| Compound | Method | Valence offset (film less substrate) [eV] |
|---|---|---|
| I41/amd Mg2NF(001) on P-62m NaO(10-10) | ML-r2SCAN+rVV10 with HSE06 band edges | 0.96 |
| cubic BaTe(100) covered by fluorite CaF2(111) | ML-r2SCAN+rVV10 with HSE06 band edges | -5.29 |